{"formula": "TiB contact to AlP (001)", "xc": "ML-r2SCAN with HSE06 band edges", "remark": "this method failed a lab check", "electron barrier height [eV]": 0.6}